Calculated results with some random noise added

## SiGe, ordered as zinc blende (the real alloy is random), first-neighbour pair formed by the V_Ge defect and P occupying one Ge site
approximate HSE06 results
remark: P_Ge–v_Ge(+1) can rearrange into a lower defect; P_Ge–v_Ge can rearrange into a lower defect; v_Ge(0) can rearrange into a lower defect
binding energy of the +1 complex: 0.25 eV

## wurtzite GaN in P63mc, C on N's site next to Si on Ga's site
approximate HSE06 results
+1/0 thermodynamic level (from VBM): 0.05 eV

## 4H-SiC in P63mc, Cl_C-H_i pair
approximate HSE06 results
binding energy (positive if they attract) (Cl_C(+2) + H_i(-1) → Cl_C–H_i(+1)): 2.01 eV

## wurtzite AlN in P63mc, substitutional carbon on the nitrogen sublattice next to magnesium on the aluminum site
approximate HSE06 results
energy released by the reaction C_N(+1) + Mg_Al(-1) → C_N–Mg_Al(0): 0.91 eV

## α-quartz SiO2, substitutional B on the Si site directly beside one Sn atom in place of a host Si atom
approximate HSE06 results
binding energy of the neutral pair: 0.43 eV

## HfO2, interstitially diffusing As in charge state +5, polar orthorhombic
approximate r2SCAN results
kinetic barrier to long-range diffusion (along [0 0 1]): 2.56 eV

## silicon, complex of In at a Si site and an O atom at an interstitial site
approximate HSE06 results
ε(+1/0) − E_V: 0.44 eV

## α-Al2O3 in R-3c, Ca on Al's site next to Ti on Al's site
approximate HSE06 results
energy of the +1/0 transition above the valence band top: 0.65 eV

## rock-salt MgO, Ga_Mg substitution next to an O vacancy
approximate HSE06 results
+1/0 charge-state transition energy above the VBM: 5.42 eV

## monoclinic ZrO2, 1NN complex of Y occupying one Zr site with the Ta_Zr substitutional defect
approximate HSE06 results
energy released by the reaction Ta_Zr(0) + Y_Zr(-1) → Ta_Zr–Y_Zr(-1): 0.56 eV

## zinc-blende GaAs, nearest-neighbor pair of the gallium vacancy and zinc in place of one gallium atom
approximate HSE06 results
remark: Zn_Ga–v_Ga can rearrange into a lower defect
ε(-3/-4) above the valence band maximum: 1.22 eV

## β-Ga2O3, Fe_Ga-N_O complex
approximate HSE06 results
charge-neutral pair binding energy: 0.2 eV

## zinc-blende GaP, S on the P site next to a Ga vacancy
approximate HSE06 results
remark: v_Ga can rearrange into a lower defect
binding energy of the pair in charge state -2: 1.7 eV

## BN, interstitial Pt, q = 0, hexagonal
approximate HSE06 results
migration barrier (within the (0 0 1) plane): 0 eV

## bixbyite Y2O3, N_O-N_O pair
approximate HSE06 results
+1/-2 transition level relative to the CBM (downward): 2.22 eV

## beta-Si3N4, Mg in place of one Si atom paired with a N vacancy
approximate HSE06 results
-1/-2 thermodynamic level (from VBM): 4.75 eV

## CuAu-type InGaAs2, Si_Ga-V_As pair, an ordered alloy
approximate HSE06 results
binding energy of the pair in charge state 0: 0.34 eV

## Al in Fm-3m, H(i), fcc
approximate r2SCAN results
migration barrier (in all three dimensions): 0.28 eV

## HfZrO4 in Pc, complex of W in place of one Hf atom and an Y atom occupying a Zr site, an ordered alloy
approximate HSE06 results
remark: some electrons of W_Hf–Y_Zr(-4) may be the host's own
thermodynamic charge transition level (-3/-4) from the valence band: 5.12 eV

## InGaZnO4 in P2/m, W occupying one In site directly beside H at an interstitial site, an ordered alloy
approximate HSE06 results
neutral-state association energy: -0.17 eV

## HfSiO4 in I41/amd, N_int carrying total charge +3, zircon-type
approximate r2SCAN results
migration barrier (in all three dimensions): 2.52 eV